Estimates from a network trained on simulations for real and hypothetical materials (not calculations):

| Formula | Symmetry | Theory | Stiffness matrix element C11 [GPa] |
|---|---|---|---|
| hexagonal lanthanum cadmium telluride La₆CdTe₂ | P6̄2m, hexagonal | ML-r²SCAN+rVV10 | 75 |
| tetragonal tungsten germanide W₃Ge | I4̄2m, tetragonal | ML-DFT (r2SCAN) | 471 |
| trigonal lanthanum carbide La₇C₅₄ | P3̄1m, trigonal | ML-DFT (r2SCAN) | 485 |
| tetragonal CaPt₅Au₂ intermetallic | I4/mmm, tetragonal | ML-DFT (r2SCAN) | 235 |
| monoclinic magnesium strontium cerium oxide MgSrCeO₃ | C2/m, monoclinic | ML-DFT (r2SCAN) | 198 |
| tetragonal ordered Mg₂.₅Zn₀.₅Ga₂ | P4/mmm, tetragonal | ML-DFT (r2SCAN) | 69 |
| rhombohedral platinum palladium sulfide PtPd₃S₈ | R3̄m, rhombohedral | ML-r²SCAN+rVV10 | 135 |
| monoclinic Ti₄AgAl₄ intermetallic | C2/m, monoclinic | ML-DFT (r2SCAN) | 204 |
| hexagonal titanium niobium boride TiNb₂B₆ | P6/mmm, hexagonal | ML-DFT (r2SCAN) | 630 |
| Ba3Sr12Ca12LaPt2 | Cmmm | ML-DFT (r2SCAN) | 27 |
| cubic In₄TiAl₁₂ intermetallic | Im3̄m, cubic | ML-DFT (r2SCAN) | 113 |
| tetragonal ScHf₂V₅ intermetallic | I4/mmm, tetragonal | ML-DFT (r2SCAN) | 156 |
| tetragonal CaLa₂Pd₃ intermetallic | P4/mmm, tetragonal | ML-DFT (r2SCAN) | 98 |
| monoclinic strontium vanadium hydride Sr₂VH₆ | P2₁/c, monoclinic | ML-r²SCAN+U | 79 |
| trigonal radium scandium ruthenium oxide Ra₃ScRu₂O₉ | P3̄m1, trigonal | ML-DFT (r2SCAN) | 283 |
| SrInIrC6 | P-31c | ML-DFT (r2SCAN) | 278 |
| triclinic Rh₃Cr₃Mg₄Hf₆Ca | P1, triclinic | ML-DFT (r2SCAN) | 148 |
| orthorhombic lanthanum copper indium nitride LaCu₂InN | Cmcm, orthorhombic | ML-DFT (r2SCAN) | 157 |
| K2Sr3Mn2O8 | I4/mmm | ML-DFT (r2SCAN) | 209 |
| cubic strontium barium magnesium arsenide SrBaMgAs₂ | P2₁3, cubic | ML-r²SCAN+rVV10 | 75 |
| tetragonal yttrium gallium thorium sulfide Y₄GaThS₄ | I4/m, tetragonal | ML-DFT (r2SCAN) | 176 |
| cubic LiIrAl₂ intermetallic | Fm3̄m, cubic | ML-DFT (r2SCAN) | 192 |
| tetragonal Zn₃FeNi₂Ir₂ intermetallic | P4/mmm, tetragonal | ML-DFT (r2SCAN) | 299 |
| hexagonal ScAsC | P6₃/mmc, hexagonal | ML-DFT (r2SCAN) | 236 |